The following values are all machine-learning estimates of the named functional's results, rather than calculations or measurements. Some random noise has been added.

When the In(101)/caesium chloride-type RuSi(110) interface after the addition of 11.1 B atoms per square nanometre (remark: not checked against measurements) is treated with ML-predicted r2SCAN, the interfacial work of separation (both surfaces relaxed, impurity retained by the one that binds it more strongly) is 0.94 J/m².
Entry for the Ta(110)/Co2Si-type Ni2Si(100) interface with 7.7e14 atoms/cm² of Ti (remark: this method has passed no lab check, and failed one on pairs that react): ML-predicted r2SCAN+rVV10 interfacial work of separation = 4.94 J/m².
If ML-predicted r2SCAN+rVV10 is used for a film of Ni(111) on ZrO2(001) (baddeleyite structure) with S at a coverage of 0.13 ML at the interface (remark: this method failed a lab check: a work of adhesion's change between two substrates), the resulting relaxed adhesion energy (work per area to split the interface, minimized over which surface keeps the impurity) is about 0.7 J/m².
For the Sn(100)/FeB-type TiSi(210) boundary decorated with S at an areal density of 2.7 nm^-2 (remark: not checked against measurements), the relaxed interfacial work of separation at the ML-predicted r2SCAN level of theory is about 0.3 J/m².
